ML-r2SCAN+rVV10 predicts that amorphous Sr–As–Te (3 at.% Sr, 8 at.% As and 89 at.% Te) (remark: a learned potential made the glass) has a formation energy E_f of 0.08 eV/atom.
ML-r2SCAN+U gives As2FeGaO8 in P3221, trigonal a modulus of rigidity of 18.5 GPa.
ML-r²SCAN predicts that Nb2Yb in Fd-3m, cubic has an intrinsic resistivity at 300 K of 45.2 μΩ·cm.
ML-r2SCAN+rVV10 with HSE06 band edges gives the La2Hf2O7 (110) [Fd-3m]/SrH2 (100) [Pnma] interface a VBM of La2Hf2O7 relative to SrH2 of -1.35 eV.
ML-r²SCAN gives CaFeH8Mg2 in P-3m1, trigonal (temperature: 300 K) a κ_lat without phonon-isotope scattering of 8.4 W/(m·K).
ML-HSE06+SOC gives the Ga0.5In0.5P/GaSb0.875As0.125 heterojunction, (001) orientation, at the in-plane lattice constant of AlAs0.875Sb0.125 (remark: this method failed a lab check) a CBM of GaAs0.125Sb0.875 relative to In0.5Ga0.5P of 0.12 eV.
ML-r²SCAN predicts that the AlN (10-10)–ScRh3 interface has an interfacial energy of 1.62 J/m^2.
ML-r2SCAN+rVV10 gives amorphous Ge58Al22Bi20 oxide (remark: a learned potential made the glass) a gravimetric density of 4.86 g/cm3.
ML-r2SCAN+rVV10 gives C10H10Pd3 in P-1, triclinic an average electron effective mass of 1.87 m_0.
ML-r2SCAN+rVV10 predicts that In(101) on ThO2(110) (fluorite structure) (remark: this method failed a lab check) has a work of separation W_sep of 0.89 J/m^2.
ML-HSE06+SOC predicts that the In0.5625Al0.4375As0.625P0.375/MgTe0.75Se0.25 heterojunction, (001) orientation, at the in-plane lattice constant of GaSb (remark: this method failed a lab check) has a CBM of MgSe0.25Te0.75 relative to In0.5625Al0.4375As0.625P0.375 of 0.95 eV.
ML-r²SCAN gives the (301) surface of NpNiSn in Pnma an electron work function of 3.56 eV.